# Output of a DFT surrogate for known or invented materials

Crystal & Symmetry & Theory & Result \\
\hline
Ga4WO6Se2 & Pm & ML-r2SCAN+rVV10 & effective mass of holes 1.97 m_e \\
monoclinic RbScZnWO₆ & P2₁, No. 4 & ML-r2SCANh & predicted band gap 4.54 eV \\